Estimates for ideal, clean interfaces

Compound; Method; Remark; Work of separation [J/m2]
TaB2(10-11) (P6/mmm)/WS2(0001) (P63/mmc) junction; ML-r²SCAN+rVV10; this method failed a lab check: work of separation; 0.39
RuTe2(100) (Pa-3)/Na3OCl(100) (Pm-3m) junction; ML-r²SCAN+rVV10; -; 0.77
P2/c MgWO4(110) on R-3c InBO3(10-14); ML-r²SCAN+rVV10; -; 1.58
Cr(110) (Im-3m)/NbSe3(001) (P21/m) junction; ML-r²SCAN+rVV10; -; 2.47
HoTl(111) (Pm-3m)/Sr3P2O8(0001) (R-3m) junction; ML-r²SCAN+rVV10; this method failed a lab check: work of separation; 1.36
ThOS(001) (P4/nmm)/SrMoO4(001) (I41/a) junction; ML-r²SCAN+rVV10; -; 1.04
WSi2(110) (I4/mmm)/YOF(0001) (R-3m) junction; ML-r²SCAN+rVV10; this method failed a lab check: work of separation; 0.55
Ir(001) coating on OsO2(110) (rutile type); ML-r²SCAN+rVV10; this method has passed no lab check, and failed one on pairs that react; 2.74
TaSi2(10-10) (P6422)/Na2PtO2(001) (Immm) junction; ML-r²SCAN+rVV10; this method failed a lab check: work of separation; 1.73
Al3Sc(111) on SrO(110) (rock salt structure); ML-r²SCAN+rVV10; this method failed a lab check: a work of adhesion's change between two substrates; 1.68
ZrB12(100) (Fm-3m)/Ni2Ge(100) (Pnma) junction; ML-r²SCAN+rVV10; -; 3.36
Ru7B3(10-10) (P63mc)/V(110) (Im-3m) junction; ML-r²SCAN+rVV10; -; 5.93
BiCuS2(001) (Pnma)/LaCuOSe(102) (P4/nmm) junction; ML-r²SCAN+rVV10; -; 0.66
Fm-3m HfB12(111) on C2/c CaAl4O7(100); ML-r²SCAN+rVV10; this method failed a lab check: work of separation; 1.46
Ir3Ge7(110) (Im-3m)/PbF2(111) (Fm-3m) junction; ML-r²SCAN+rVV10; this method failed a lab check: work of separation; 0.83
Pm-3m SrMg(110) on Pnma HfSi(001); ML-r²SCAN+rVV10; -; 1.72
WSi2(001) (I4/mmm)/PtGe2(101) (Pnnm) junction; ML-r²SCAN+rVV10; -; 2.76
ErMg(110) (Pm-3m)/LaSn3(110) (Pm-3m) junction; ML-r²SCAN+rVV10; -; 2.06
Nb3B2(110) (P4/mbm)/Bi(01-12) (R-3m) junction; ML-r²SCAN+rVV10; -; 2.89
Cmcm Ca3VN3(010) on P3121 AlPO4(0001); ML-r²SCAN+rVV10; -; 2.3
P63/m Si3N4(0001) on P-6m2 GaSe(0001); ML-r²SCAN+rVV10; -; 0.44
Fd-3m ZnFe2O4(111) on Cmc21 Ge2ON2(100); ML-r²SCAN+rVV10; -; 2.52
CsICl2(10-11) (R-3m)/Ca2PI(10-14) (R-3m) junction; ML-r²SCAN+rVV10; -; 1.16
B6P(01-12) (R-3m)/MoTe2(0001) (P63/mmc) junction; ML-r²SCAN+rVV10; -; 0.56